Estimated by a model fitted to DFT

Cmc21 WP2(111) on P-6m2 TaN(10-10) was studied in surrogate r²SCAN+rVV10, where its work of separation equals 1.9 J/m².

La2TiO5 (001) covered by rhombohedral BaTiO3 (11-20) was studied in surrogate r²SCAN+rVV10, where its work of separation equals 1.5 J/m².

Within surrogate r²SCAN+rVV10, Bi2Ru2O7 (100) covered by Ni (110) is found to have a work of separation of 2.1 J/m².

Within surrogate r²SCAN+rVV10, ZrSe3 (101) covered by AlGaAs2 (100) [zincblende (110)] is found to have a work of separation of 0.5 J/m².

Within surrogate r²SCAN+rVV10, TiSi2 (021) [Cmcm] covered by LaMg3 (100) is found to have a work of separation of 2.2 J/m².

Within surrogate r²SCAN+rVV10, V3Ge (100) covered by PdGa (100) is found to have a work of separation of 3.8 J/m².

TiAlN2 (001) [rock salt (100)] covered by Ir3Ge7 (100) was studied in surrogate r²SCAN+rVV10, where its work of separation equals 2.1 J/m².

I4/m Hf5Te4(110) on Fm-3m NaBr(100) was studied in surrogate r²SCAN+rVV10 (remark: this method failed a lab check: work of separation), where its work of separation equals 0.3 J/m².

Within surrogate r²SCAN+rVV10, Pm-3m HoTl(111) on P63/mmc VP(10-10) is found to have a work of separation of 2.2 J/m².

TiNb3O6 (10-11) covered by TaRu (110) was studied in surrogate r²SCAN+rVV10 (remark: this method failed a lab check: work of separation), where its work of separation equals 2.1 J/m².

Fd-3m PrMg2(100) on I41md NbP(001) was studied in surrogate r²SCAN+rVV10, where its work of separation equals 2.9 J/m².

Within surrogate r²SCAN+rVV10, a film of Al3Sc (111) on ScPO4 (100) (remark: this method failed a lab check: a work of adhesion's change between two substrates) is found to have a work of separation of 0.7 J/m².